MnNi2GeO6 [Pna2_1] | ML-r²SCAN+U and HSE06 | static relative permittivity: 11.7
YSiF7 [P2_1], (001) facet, from the bulk band edges | ML-HSE06 | ionization energy: 11.95 eV
NbB2 on top of BeTe(001) | ML-r²SCAN | interfacial energy: 1.39 J/m2
Sr4NiSb12 [Im-3m] | ML-r²SCAN | room-temperature resistivity: 68 μΩ·cm